ML-r2SCAN+rVV10 with HSE06 band edges gives 1L-MoSSe (Se side down)/In(001) (remark: this method failed a lab check) a φ_Bn of 0.67 eV.
ML-r2SCAN+rVV10 with HSE06 band edges predicts that monolayer α-In2Se3 (tetrahedral In down) on TaS2 (remark: this method failed a lab check) has a φ_Bn of 1.38 eV.
ML-r2SCAN+rVV10 with HSE06 band edges predicts that 1L-WSSe (Se side down)/TaC(100) (remark: this method failed a lab check) has a φ_Bn of 0.45 eV.
ML-r2SCAN+rVV10 with HSE06 band edges predicts that monolayer WSSe (Se side down) on Pd(110) (remark: this method failed a lab check) has a φ_Bn of 1.23 eV.
ML-r2SCAN+rVV10 with HSE06 band edges gives 1L-MoTe₂/Pb(111) (remark: this method failed a lab check) a φ_Bn of 0.44 eV.
ML-r2SCAN+rVV10 with HSE06 band edges predicts that 1L-MoSe₂/TaS₂ (remark: this method failed a lab check) has a φ_Bn of 1.77 eV.
ML-r2SCAN+rVV10 with HSE06 band edges predicts that 1L-HfS₂/RuAl(110) (remark: this method failed a lab check) has a φ_Bn of 0.46 eV.
ML-r2SCAN+rVV10 with HSE06 band edges gives 1L-TiS₃/Cu(100) (remark: this method failed a lab check) a φ_Bn of 0.20 eV.
ML-r2SCAN+rVV10 with HSE06 band edges gives 1L-ZrSe₂/Mg(0001) (remark: this method failed a lab check) a φ_Bn of 0.23 eV.
ML-r2SCAN+rVV10 with HSE06 band edges predicts that 1L-HfSe₂/1T-TaSe₂ (remark: this method failed a lab check) has a φ_Bn of 0.32 eV.
ML-r2SCAN+rVV10 with HSE06 band edges predicts that monolayer Bi2Se3 on VS2 (remark: this method failed a lab check) has a φ_Bn of 0.09 eV.
ML-r2SCAN+rVV10 with HSE06 band edges predicts that monolayer WSSe (S side down) on NiSi2(111) (remark: this method failed a lab check) has a φ_Bn of 0.54 eV.